Estimated by a model fitted to DFT

orthorhombic LaAsTe(001)/cubic gallium arsenide (110) stack by surrogate r2SCAN+rVV10 => work of separation 0.54 J/m²
L21 Co$_2$FeAl(110)/orthorhombic lanthanum chromite (001) stack by surrogate r2SCAN+rVV10 (remark: this method failed a lab check: work of separation) => work of separation 1.49 J/m²